Estimates for ideal, clean interfaces

film of monoclinic CuAl(11-2) on body-centered cubic W(110) / estimated r2SCAN+rVV10 / separation work: 4.25 J m⁻²
film of hexagonal Nb2AlC(0001) on tetragonal NbTe4(111) / estimated r2SCAN+rVV10 / separation work: 2.89 J m⁻²
film of hexagonal SrCuAs(0001) on tetragonal Ba2PbO4(112) / estimated r2SCAN+rVV10 / separation work: 1.85 J m⁻²
film of body-centered cubic Ta(110) on B2 PrCd(110) / estimated r2SCAN+rVV10 / separation work: 2.82 J m⁻²
Cmcm FeAl6(100) on Cmcm Fe3Al2Si4(010) / estimated r2SCAN+rVV10 / separation work: 2.94 J m⁻²
film of hexagonal MnSb(10-10) on cubic CoAl(110) / estimated r2SCAN+rVV10 / separation work: 2.57 J m⁻²
film of bct In(001) on trigonal CaCd2Sb2(0001) / estimated r2SCAN+rVV10 (remark: this method failed a lab check: work of separation) / separation work: 0.74 J m⁻²
film of α-NaFeO2-type KBiS2(11-20) on stannite-type Cu2CdGeTe4(110) / estimated r2SCAN+rVV10 / separation work: 0.71 J m⁻²
film of tetragonal Nb4N5(001) on tetragonal Na2HgO2(001) / estimated r2SCAN+rVV10 (remark: this method failed a lab check: work of separation) / separation work: 1.04 J m⁻²
film of hexagonal Nb2GaC(0001) on monoclinic NbTe2(20-1) / estimated r2SCAN+rVV10 / separation work: 2.24 J m⁻²
film of orthorhombic Cu3Sn(100) on chalcopyrite AgAlTe2(101) / estimated r2SCAN+rVV10 (remark: this method failed a lab check: work of separation) / separation work: 0.92 J m⁻²
Mo(110) deposited on HfSi2(111) / estimated r2SCAN+rVV10 (remark: this method has passed no lab check, and failed one on pairs that react) / ideal work of separation (W_sep): 4.26 J m⁻²
Li(110) deposited on O-terminated PdCoO2(0001) / estimated r2SCAN+rVV10 (remark: this method has passed no lab check, and failed one on pairs that react) / ideal work of separation (W_sep): 5.26 J m⁻²
film of cubic CdS(111)A on cubic Na2Se(111) / estimated r2SCAN+rVV10 / separation work: 0.67 J m⁻²
film of hexagonal Zn(0001) on cubic LaPb3(110) / estimated r2SCAN+rVV10 / separation work: 1.24 J m⁻²
film of B32 LiGa(111) on rhombohedral B(10-11) / estimated r2SCAN+rVV10 (remark: this method failed a lab check: work of separation) / separation work: 2.38 J m⁻²
Fmmm Rb2P3(111) on Pm-3m CsPbBr3(100) / estimated r2SCAN+rVV10 / separation work: 0.55 J m⁻²
film of cubic MgAu(111) on cubic Ge(111) / estimated r2SCAN+rVV10 (remark: this method failed a lab check: work of separation) / separation work: 1.73 J m⁻²
film of orthorhombic PbO(100) on rhombohedral RbYS2(10-14) / estimated r2SCAN+rVV10 / separation work: 0.32 J m⁻²
film of bct In(110) on tetragonal TaTe4(100) / estimated r2SCAN+rVV10 / separation work: 0.72 J m⁻²
film of cubic PtSn2(110) on hexagonal La(0001) / estimated r2SCAN+rVV10 / separation work: 2.47 J m⁻²
film of tetragonal BaNb4O6(001) on cubic RhSi(100) / estimated r2SCAN+rVV10 / separation work: 1.35 J m⁻²
La(001) deposited on LiYF4(112) / estimated r2SCAN+rVV10 (remark: this method failed a lab check: a work of adhesion's change between two substrates) / ideal work of separation (W_sep): 0.62 J m⁻²
film of B2 LiTl(111) on cubic CaO(100) / estimated r2SCAN+rVV10 (remark: this method failed a lab check: work of separation) / separation work: 0.87 J m⁻²
Tl(0001) deposited on V-terminated SrVO3(001) / estimated r2SCAN+rVV10 (remark: this method has passed no lab check, and failed one on pairs that react) / ideal work of separation (W_sep): 0.7 J m⁻²
Pm-3m LaSn3(100) on P-3m1 TiSe2(0001) / estimated r2SCAN+rVV10 / separation work: 1.21 J m⁻²
film of orthorhombic Ti3B4(001) on cubic Yb(110) / estimated r2SCAN+rVV10 / separation work: 1.59 J m⁻²
film of trigonal Ni2In3(0001) on hexagonal YSi2(10-11) / estimated r2SCAN+rVV10 / separation work: 1.69 J m⁻²
P6322 Ni3N(10-11) on P63/mmc Sc2O2S(0001) / estimated r2SCAN+rVV10 (remark: this method failed a lab check: work of separation) / separation work: 1.65 J m⁻²
film of trigonal SiTe2(10-10) on monoclinic Al2O3(100) / estimated r2SCAN+rVV10 (remark: this method failed a lab check: work of separation) / separation work: 0.22 J m⁻²
P6/mmm NdGa2(10-12) on I4/mcm Hf2Ge(101) / estimated r2SCAN+rVV10 / separation work: 2.53 J m⁻²
film of cubic TiCoSb(100) on tetragonal Ba2SnO4(001) / estimated r2SCAN+rVV10 / separation work: 1.29 J m⁻²